# Neural-network predictions for real and hypothetical materials (not first-principles results)

We ran ML-HSE06 on monoclinic Mn(SO$_{3}$)$_{2}$ in P2$_{1}$/c and found that its double refraction is 0.221.